Approximate values: calculated results with some random noise added.

In the case of substitutional Sn on the Al, Ga or In site at the In0.5Al0.5P/In0.5Ga0.5P(001) heterointerface (1.55 x 10^14 cm^-2), the energy relative to the main interface site (in place of Al, in the interior of In0.5Al0.5P) from approximate DFT-r2SCAN is 0.11 eV.
The approximate DFT-HSE06 functional places the binding energy (positive if they attract) (between neutral defects) for Mg on In's site next to Se on P's site in zinc-blende InP (F-43m) at 1.7 eV.
Going by approximate DFT-r2SCAN, the binding energy (positive if they attract) (C_O(+6) + Si_Hf(0) → C_O–Si_Hf(+6)) for C on O's site next to Si on Hf's site in HfO2 (Pca21) (remark: the host may rearrange around C_O–Si_Hf(+6); C_O–Si_Hf(+6) may not be converged; the host may rearrange around C_O(+6); C_O(+6) may not be converged) should be about 2.04 eV.
Approximate r2SCAN+rVV10 with HSE06 band edges predicts the conduction offset (film less substrate) for a cubic MgSe(100)/rhombohedral KLaS2(10-14) heterostructure to be about -0.07 eV.
The approximate DFT-r2SCAN prediction for the upper bound on the migration barrier (within the (2 0 -1) plane) of chlorine interstitial migration in θ-Al2O3 (+1 charge state) is 2.5 eV.
Approximate DFT-r2SCAN | the fluorine interstitial at the interface between Al0.25Ga0.75N and the GaN(0001) substrate (2.85 x 10^14 cm^-2) | segregation energy (from the interior of GaN) | -0.12 eV
Next is cubic ScAl3(111) on top of hexagonal Sm(0001), where approximate r2SCAN+rVV10 puts the work of separation at about 2.58 J/m².
As for the vacancy–titanium complex (V_C–Ti_Si) in 4H-SiC, the transition level below conduction band (-1/-2) with approximate DFT-HSE06 comes out at 0.86 eV.
For the oxygen–magnesium complex (O_N–Mg_Al) in AlN (remark: at or just beyond a band edge in HSE06), the transition level above valence band (0/-2) expected from approximate DFT-HSE06 is about 5.47 eV.
